tetragonal PrOI(001) on a tetragonal HgCdTe2(001) [zincblende (100)] substrate / ML-r2SCAN+rVV10 with HSE06 band edges (remark: 4f levels left out) / valence band offset (PrOI relative to HgCdTe2): -1.86 eV
hexagonal BaAgP(10-12) on a cubic BaTe(100) substrate / ML-r2SCAN+rVV10 with HSE06 band edges / valence band offset (BaAgP relative to BaTe): 1.52 eV